ML-DFT-r2SCAN gives AgSb3O8 in P21/m, monoclinic a static dielectric constant of 12.0.